Estimates, from a fitted model

# ML-estimated volume per atom [Å^3]
NaMg(SO₄)F 11.5
Cs₂Rb₂TeO₅ 22
K₂Mg₂Mo₃O₁₂ 15.9
Na₄CrNbS₆ 20
Dy₄InCo₂Al₄ 20
GaH₄C₆S₂Br₄N 18.6
ScPb₂I₇ 41
FeC₃SSe₃ 23
DyGe2Ru2 17.4
Na₃Mg₆As₂P₃ 22
Cd₂ZnP₂H₂O₉ 11.0
In₁₉Te₅ 29
Hg₅H₃ClOSn 19.6
Li₃SmSb₂ 22
Au₀.₀₁Cu₀.₉₉B₂O₄ 8.8
KTb₂PO₆ (space group No. 31) 13.6
Nd₂Si₃Ir₆ (space group No. 189) 16.4
AsH12C5Se2Br3 14.1
KPtN₂F 17.0
Cs2Cu3O(WO4)3 15.6
La3Zr5In15O37 12.8
Eu₄MnF₁₀ 15.1
MgTiF₆ 13.9
SrYCuTe3 29